Machine-learning estimates (not simulated directly)

| crystal | method | remark | formation energy [eV/atom] |
|---|---|---|---|
| La44H56 glass (mass density 1.983 g cm⁻³) | ML-r²SCAN+rVV10 | a learned potential made the glass | -0.77 |
| Ge13P5Se71Te11 glass | ML-r²SCAN+rVV10 | a learned potential made the glass | -0.03 |
| Si47N37C16 glass (mass density 2.938 g cm⁻³) | ML-r²SCAN+rVV10 | a learned potential made the glass | -0.61 |
| Sb45Na38W17 glass | ML-r²SCAN+rVV10 | a learned potential made the glass | -0.04 |
| 63HfO2–21.2In2O3–15.8Bi2O3 glass (mol%) | ML-r²SCAN+rVV10 | a learned potential made the glass | -2.71 |
| amorphous B29Hf27Al23Si21 oxide | ML-r²SCAN+rVV10 | a learned potential made the glass | -3.10 |
| 19In2O3–34.5ZnO–26.2SnO2–20.2MgO glass (mol%) | ML-r²SCAN+rVV10 | a learned potential made the glass | -1.88 |
| 44.4La2O3–51.9SiO2–3.7B2O3 glass (mol%) | ML-r²SCAN+rVV10 | a learned potential made the glass | -3.49 |
| Ge3N97 glass | ML-r²SCAN+rVV10 | a learned potential made the glass | -0.42 |
| B17Te83 glass | ML-r²SCAN+rVV10 | a learned potential made the glass | 0.07 |
| non-crystalline Fe50Co36P14 | ML-r2SCAN | a learned potential made the glass | -0.07 |
| 45.9Y2O3–21.1Al2O3–16.5Nb2O5–16.5ZrO2 glass (mol%) | ML-r²SCAN+rVV10 | a learned potential made the glass | -3.53 |
| Ge17Se53Te30 glass | ML-r²SCAN+rVV10 | a learned potential made the glass | -0.05 |
| amorphous Ti81Ta12Fe7 oxide | ML-r²SCAN+rVV10 | a learned potential made the glass | -3.19 |
| amorphous Si96Al4 oxynitride with 82% N | ML-r²SCAN+rVV10 | a learned potential made the glass | -1.36 |
| 24.2Y2O3–47.2ZrO2–28.6SiO2 glass (mol%) | ML-r²SCAN+rVV10 | a learned potential made the glass | -3.60 |